Learned estimates of DFT results for materials that may not exist.

TmTaOs2 intermetallic (space group P4/mmm, tetragonal)
functional: ML-r²SCAN
interband part of Im ε(ω) at a photon energy of 0.5 eV: 27.3

Hf2NiIrPt4 intermetallic (space group Amm2, orthorhombic)
functional: ML-r²SCAN
interband part of Im ε(ω) at a photon energy of 0.5 eV: 33.3

La2Au3Sn6 intermetallic (space group I4mm, tetragonal)
functional: ML-r²SCAN
interband part of Im ε(ω) at a photon energy of 0.5 eV: 79

HfCuNiAl5 intermetallic (space group I4mm, tetragonal)
functional: ML-r²SCAN
interband part of Im ε(ω) at a photon energy of 0.5 eV: 38.8

CaNiAs (calcium nickel arsenide) (space group P-6m2, hexagonal)
functional: ML-r²SCAN
interband part of Im ε(ω) at a photon energy of 0.5 eV: 5.4

Ti2CrGe6 (titanium chromium germanide) (space group C222, orthorhombic)
functional: ML-r²SCAN
interband part of Im ε(ω) at a photon energy of 0.5 eV: 52

SrZr2Sn2 intermetallic (space group I4/mmm, tetragonal)
functional: ML-r²SCAN
interband part of Im ε(ω) at a photon energy of 0.5 eV: 19.5

In2Cu9Al intermetallic (space group P4/mmm, tetragonal)
functional: ML-r²SCAN
interband part of Im ε(ω) at a photon energy of 0.5 eV: 43.8

Mn3HfPt4 (space group Pmma)
functional: ML-r²SCAN
interband part of Im ε(ω) at a photon energy of 0.5 eV: 33.8

Sc8FePtRh (space group Immm)
functional: ML-r²SCAN
interband part of Im ε(ω) at a photon energy of 0.5 eV: 48

ScRuPtGa intermetallic (space group F-43m, cubic)
functional: ML-r²SCAN
interband part of Im ε(ω) at a photon energy of 0.5 eV: 46

ordered In0.5Al0.5Zn (space group P321, trigonal)
functional: ML-r²SCAN
interband part of Im ε(ω) at a photon energy of 0.5 eV: 132

Pt5Ag7 intermetallic (space group Pm, monoclinic)
functional: ML-r²SCAN
interband part of Im ε(ω) at a photon energy of 0.5 eV: 81

SrCa2Au6 (space group Immm)
functional: ML-r²SCAN
interband part of Im ε(ω) at a photon energy of 0.5 eV: 32.2

BaAu2Zn9 intermetallic (space group I41/amd, tetragonal)
functional: ML-r²SCAN
interband part of Im ε(ω) at a photon energy of 0.5 eV: 100

Ba3Ti5Ga6Pd4 (space group Cmce)
functional: ML-r²SCAN
interband part of Im ε(ω) at a photon energy of 0.5 eV: 48

Pt8Bi2Se (space group C2/m)
functional: ML-r²SCAN
interband part of Im ε(ω) at a photon energy of 0.5 eV: 88

Ni4SiB (space group Pnma, orthorhombic)
functional: ML-r²SCAN
interband part of Im ε(ω) at a photon energy of 0.5 eV: 55

In5MgAg4 (space group P4/mmm)
functional: ML-r²SCAN
interband part of Im ε(ω) at a photon energy of 0.5 eV: 106

Hf6Ta6In3SiIr2 (space group P31m, trigonal)
functional: ML-r²SCAN
interband part of Im ε(ω) at a photon energy of 0.5 eV: 55

ZrIr2PdB (zirconium iridium palladium boride) (space group P4/mmm, tetragonal)
functional: ML-r²SCAN
interband part of Im ε(ω) at a photon energy of 0.5 eV: 21.0

LaScB8Au12 (space group Immm)
functional: ML-r²SCAN
interband part of Im ε(ω) at a photon energy of 0.5 eV: 64

Ru2TaSn intermetallic (space group I4/mmm, tetragonal)
functional: ML-r²SCAN
interband part of Im ε(ω) at a photon energy of 0.5 eV: 5.9

TiV2Cu intermetallic (space group P4mm, tetragonal)
functional: ML-r²SCAN
interband part of Im ε(ω) at a photon energy of 0.5 eV: 71

SrLaHf2Ge4 (space group Amm2)
functional: ML-r²SCAN
interband part of Im ε(ω) at a photon energy of 0.5 eV: 42.1

Ge2BiSi (space group R-3m)
functional: ML-r2SCAN+rVV10
interband part of Im ε(ω) at a photon energy of 0.5 eV: 14.4

CaV16Sb (calcium vanadium antimonide) (space group P-6, hexagonal)
functional: ML-r²SCAN
interband part of Im ε(ω) at a photon energy of 0.5 eV: 96

Mn2CoPt3 (space group R32)
functional: ML-r²SCAN
interband part of Im ε(ω) at a photon energy of 0.5 eV: 64

Ca2AuSn intermetallic (space group R3m, rhombohedral)
functional: ML-r2SCAN+rVV10
interband part of Im ε(ω) at a photon energy of 0.5 eV: 17.6

TaLa2Au2 intermetallic (space group I4/mmm, tetragonal)
functional: ML-r²SCAN
interband part of Im ε(ω) at a photon energy of 0.5 eV: 55

Fe20Co2Rh intermetallic (space group P321, trigonal)
functional: ML-r²SCAN
interband part of Im ε(ω) at a photon energy of 0.5 eV: 58

Ta2Nb4Fe2SiPd8 (space group C2/m, monoclinic)
functional: ML-r²SCAN
interband part of Im ε(ω) at a photon energy of 0.5 eV: 89